Surrogate-model predictions

At the ML-estimated r2SCAN+rVV10 level, Fd-3m LaRh2(110) on Fm-3m NaI(110) (remark: this method failed a lab check: work of separation) shows a work of separation of 0.75 J/m². According to ML-estimated r2SCAN+rVV10, orthorhombic CaAg (111)/TiSi2 (021) [Cmcm] has a work of separation of 1.93 J/m².